These calculated values have been blurred a little, so none is exact.

Using approximate DFT (r2SCAN), we find that the migration barrier (along [0 0 1]) for diffusion of interstitial germanium in monoclinic ordered Hf<sub>0.5</sub>Zr<sub>0.5</sub>O<sub>2</sub> (Pc, ordered ferroelectric, charge state 0) is about 1.1 eV.
Modelling the vacancy–magnesium complex (V<sub>N</sub>–Mg<sub>B</sub>) in hexagonal BN (remark: at or just beyond a band edge in HSE06) with approximate PBE0, one finds that the transition level above valence band (+2/+1) is about 0.2 eV.
In approximate DFT (r2SCAN), the solute-vacancy binding energy (positive if they attract) associated with Cu migration by the vacancy mechanism in W (Im-3m, bcc, on W's site, paired with a vacancy of W) is about 0.22 eV.
Property: top of the highest hop in which the guest moves; system: oxygen-vacancy-assisted migration of oxygen-site chlorine in tetragonal ZrSiO<sub>4</sub> (I4<sub>1</sub>/amd, zircon-type, charge state +3); approximate hybrid DFT (HSE06) value: 3.66 eV.
The approximate DFT (r2SCAN) prediction for the metastable transition level above valence band (+3/+2) of the nitrogen–hafnium complex (N<sub>O</sub>–Hf<sub>Zr</sub>) in monoclinic ZrO<sub>2</sub> is about 0.1 eV.
